Properties predicted by machine learning (not calculations)

With ML-r²SCAN, we obtain for NiSiV2O8 (space group C2/m) an electron m* (∥ c) of 6.0 m₀.

With ML-r2SCAN+rVV10, we obtain for Cs2Na2SiBi2 (space group R-3m) an electron m* (∥ c) of 0.37 m₀.

With ML-r2SCAN+U, we obtain for Cs4Rb4MgVF12 (space group P-4m2) an electron m* (∥ c) of 0.54 m₀.

With ML-r²SCAN, we obtain for Ba3SrY2Sb2Se12 (space group R3) an electron m* (∥ c) of 0.61 m₀.

With ML-r²SCAN, we obtain for Sr2LaAlS5 (space group Cmc21) an electron m* (∥ c) of 0.94 m₀.

With ML-r2SCAN+U, we obtain for Sr3Ca2Ti8Ni3O24 (space group Cm) an electron m* (∥ c) of 2.24 m₀.

With ML-r2SCAN+U, we obtain for Cu2RbCrF8 (space group Cmmm) an electron m* (∥ c) of 4.1 m₀.

Calculations on PmSmF6 (space group P321) with ML-r²SCAN yield an electron m* (∥ c) of 4.4 m₀.

With ML-r2SCAN+U, we obtain for Ba2TlF6 (space group P42/mnm) an electron m* (∥ c) of 2.51 m₀.

With ML-r²SCAN, we obtain for Na3SrMoN3 (space group R-3) an electron m* (∥ c) of 4.0 m₀.

Calculations on CoCdS2 (space group R-3m) with ML-r²SCAN yield an electron m* (∥ c) of 1.61 m₀.

Calculations on Ba2Al3BS8 (space group Pm) with ML-r2SCAN+rVV10 yield an electron m* (∥ c) of 1.03 m₀.

Calculations on TlInAsPO6 (space group Pnma) with ML-r²SCAN yield an electron m* (∥ c) of 0.63 m₀.

Calculations on C14H18N4O4 (space group C2) with ML-r2SCAN+rVV10 yield an electron m* (∥ c) of 3.8 m₀.

Calculations on K3CeBr6 (space group P21/c) with ML-r2SCAN+U+rVV10 yield an electron m* (∥ c) of 42 m₀.

Calculations on LaMg2NbN4 (space group Pmn21) with ML-r²SCAN yield an electron m* (∥ c) of 0.82 m₀.

With ML-r²SCAN, we obtain for CaBiO3 (space group R-3) an electron m* (∥ c) of 1.34 m₀.

With ML-r²SCAN, we obtain for Rb2NaCd2F7 (space group I4/mmm) an electron m* (∥ c) of 0.67 m₀.

With ML-r²SCAN, we obtain for Na2BeGe2O6 (space group Fdd2) an electron m* (∥ c) of 0.46 m₀.

Calculations on Ag2PdBr2F2 (space group Cmce) with ML-r²SCAN yield an electron m* (∥ c) of 2.21 m₀.

Calculations on Sr2Ca2Cd2SiP5 (space group P-1) with ML-r²SCAN yield an electron m* (∥ c) of 0.77 m₀.

With ML-r²SCAN, we obtain for Nd6N3S4Br (space group Pnma) an electron m* (∥ c) of 2.23 m₀.

With ML-r2SCAN+rVV10, we obtain for AlGaP2S8 (space group P222) an electron m* (∥ c) of 6.7 m₀.

Calculations on CsK2ScF6 (space group R-3) with ML-r²SCAN yield an electron m* (∥ c) of 0.60 m₀.

Calculations on Ca2(PO4)Cl (space group P-1) with ML-r²SCAN yield an electron m* (∥ c) of 0.56 m₀.

Calculations on MgSO4 (space group I-4) with ML-r²SCAN yield an electron m* (∥ c) of 0.59 m₀.

With ML-r²SCAN, we obtain for MgSn(CO3)2 (space group R-3) an electron m* (∥ c) of 4.1 m₀.

With ML-r²SCAN, we obtain for Cs2Ba2O3 (space group P21/c) an electron m* (∥ c) of 0.44 m₀.

With ML-r2SCAN+rVV10, we obtain for C18H13SBr2O (space group P-1) an electron m* (∥ c) of 3.3 m₀.

Calculations on orthorhombic DyAlO3 with ML-r²SCAN yield an electron m* (∥ c) of 1.79 m₀.

Calculations on K2SiRh2C4O14 (space group P-1) with ML-r²SCAN yield an electron m* (∥ c) of 6.5 m₀.

Calculations on Ga2Al2Sb2O9 (space group Pbam) with ML-r²SCAN yield an electron m* (∥ c) of 0.48 m₀.